Compound  Space group  System  Method  Remark  Result
Zn2CuSeO2  Pnnm  at 300 K  ML-r²SCAN  -  lattice thermal conductivity κ_pure of isotopically pure material 6.7 W m⁻¹ K⁻¹
amorphous Si₀.₆₉Al₀.₃₁OxNy (N/(N+O) = 0.05)  -  -  ML-r2SCAN+rVV10  a learned potential made the glass  tensile modulus 87 GPa
Ru3Ag on amorphous Al2O3  -  -  ML-r²SCAN  a learned potential made the glass; this method failed a lab check  effective work function 4.20 eV
Be₈Sn₃O₁₄  Cc  -  ML-r²SCAN  -  B0 182 GPa
potassium nickel trichloride (KNiCl₃)  P6₃/mmc  (101̄0) face, from the bulk band edges  ML-r2SCAN+U+rVV10  -  ionization energy 6.45 eV
CdTi in contact with alumina, with 4.5 O/nm² at the interface  -  -  ML-r²SCAN  a learned potential made the glass  work per unit area to separate the interface without relaxation 2.45 J/m2
monolayer GaTe on Zr(0001)  -  -  ML-r2SCAN+rVV10  -  energy per unit area to separate the interface into unrelaxed slabs 2.22 J/m2
InAsTe₂  R3m  -  ML-r2SCAN+rVV10  -  G 16.8 GPa
Sc4Pt2Ag  R-3m  -  ML-r²SCAN  -  bare plasma frequency ωpl 3.27 eV
PbBiO(PO₄)  P1̄  -  ML-r²SCAN  -  optical permittivity ε_opt 4.09
Ta dissolved in Ti at 700 K  -  -  ML-r²SCAN  -  Gibbs free energy of grain boundary segregation -0.21 eV
Nb9Al6Mo10PIr  C2/m  -  ML-HSE  -  predicted band-gap energy 0.00 eV
CoAu₃In  P2₁/m  -  ML-r²SCAN  -  bare plasma frequency ωpl 4.50 eV
CaSnSb₂(211) slab  I4̄3m  -  ML-r2SCAN+rVV10  -  surface energy γ 0.48 J/m2
amorphous Al₀.₅₁Ta₀.₃₉La₀.₁O₁.₈₉  -  -  ML-r²SCAN  a learned potential made the glass  zero-frequency dielectric constant 13.8
MgBa₈TeS₈(21̄1̄2) slab  P3̄1m  -  ML-r²SCAN  -  ionization energy 4.18 eV
cubic lithium orthoniobate (100)/tetragonal CuBSe₂(110) interface  -  -  ML-r2SCAN+rVV10 with HSE06 band edges  -  valence band offset (film relative to the substrate) -2.45 eV
P42/mnm TaO2(110) on Fm-3m HfO2(111)  -  -  ML-r2SCAN+rVV10 with HSE06 band edges  this method failed a lab check  electron barrier height 1.06 eV
Hf₂ZnNiCo₂Al₃  Amm2  -  ML-r²SCAN  -  bare plasma frequency ωpl 2.75 eV
amorphous Mg₀.₆₅La₀.₃₁Si₀.₀₄O₁.₁₉₅  -  -  ML-r²SCAN  a learned potential made the glass  predicted Eg including tail states 3.67 eV
Rb3Li5Bi2  P-3m1  -  ML-GGA-PBEsol  -  G 5.0 GPa
film of rhombohedral alumina(0001) on cubic polonium dioxide (111)  -  -  ML-r2SCAN+rVV10  this method failed a lab check  ideal work of separation 1.39 J/m2
I dissolved in Al at 400 K  -  -  ML-r²SCAN  -  Gibbs free energy of grain boundary segregation -1.81 eV
In0.8125Ga0.1875As0.1875P0.8125/Hg0.375Zn0.0625Mg0.5625Se on InAs(110)  -  -  ML-HSE06+SOC  this method failed a lab check  conduction band offset (second layer relative to the first layer) 0.18 eV
β-Al1.25In0.5Ga0.25O3/β-AlIn0.5Ga0.5O3 on β-In0.5Ga1.5O3(001)  -  -  an ML model of a dielectric-dependent hybrid+SOC  this method failed a lab check  conduction band offset (second layer relative to the first layer) -0.27 eV
Ga₀.₁₈₇₅In₀.₈₁₂₅P/aluminum arsenide grown on MgSe(110)  -  -  ML-HSE06+SOC  this method failed a lab check  conduction band offset (second layer relative to the first layer) 0.48 eV
Bi₀.₅Y₀.₅ScO₃/NaSb₀.₇₅Ta₀.₂₅O₃ grown on SrSnO₃(001)  -  -  an ML model of a dielectric-dependent hybrid+SOC  this method failed a lab check  conduction band offset (second layer relative to the first layer) -1.88 eV
Cr3W  Pm-3n  (110) surface  ML-r²SCAN  -  work function φ 4.34 eV
amorphous SiO₂/HfO₂ with a mixed-oxide dipole layer (75% In, 25% Ga)  -  -  ML-r²SCAN  a learned potential made the glass; this method failed a lab check; the HfO2 is largely crystalline  Vth shift -0.109 V
Br in Cu at 500 K  -  -  ML-r²SCAN  -  Gibbs free energy of grain boundary segregation -1.15 eV
K₂PbSi(112) slab  I4₁/a  -  ML-r²SCAN  -  ionization energy 2.21 eV
Mn₉Au₃₁  P4/m  -  ML-r²SCAN  -  enthalpy of formation -0.18 eV per atom